These calculated values have been blurred a little, so none is exact

Within approximate hybrid DFT (HSE06), the Cl–P complex (Cl_C–P_C) in 4H-SiC is found to have a binding energy of the complex (positive if bound) for Cl_C⁻ + P_C⁺ → (Cl_C-P_C)⁰ of 0.44 eV.